Surrogate-model predictions

ML-estimated r2SCAN+rVV10 run on Tl (0001)–Mo-terminated Mo3Si (001) (A15 structure) interface (remark: this method has passed no lab check, and failed one on pairs that react) finished: work of separation = 1.9 J/m²
ML-estimated r2SCAN+rVV10 run on NbRu (101) (P4/mmm) deposited on W (111) (Im-3m) finished: work of separation = 5 J/m²
ML-estimated r2SCAN+rVV10 run on Y2C3 (110) (I-43d) deposited on TaRu (110) (P4/mmm) finished: work of separation = 2.8 J/m²
ML-estimated r2SCAN+rVV10 run on Zr5Al3C (10-10) (P63/mcm) deposited on CoCr2O4 (110) (Fd-3m) (remark: this method failed a lab check: work of separation) finished: work of separation = 3.3 J/m²
ML-estimated r2SCAN+rVV10 run on Cmcm NiB(010) on Ia-3 Ho2O3(110) (remark: this method failed a lab check: work of separation) finished: work of separation = 1.2 J/m²
ML-estimated r2SCAN+rVV10 run on Sn (100) (I41/amd) deposited on Bi2O2S (011) (Pnnm) (remark: this method failed a lab check: work of separation) finished: work of separation = 0.6 J/m²
ML-estimated r2SCAN+rVV10 run on NbB2 (0001) (P6/mmm) deposited on MoTe2 (0001) (P63/mmc) (remark: this method failed a lab check: work of separation) finished: work of separation = 1.9 J/m²
ML-estimated r2SCAN+rVV10 run on SrMg (111) (Pm-3m) deposited on Al (100) (Fm-3m) finished: work of separation = 1.7 J/m²